Estimates from a network trained on simulations for known or invented materials (not first-principles results).

Crystal	Symmetry	Theory	E_vac − E_F [eV]
MoNb2(001) surface	I4/mmm, tetragonal	ML-DFT (PBEsol)	3.73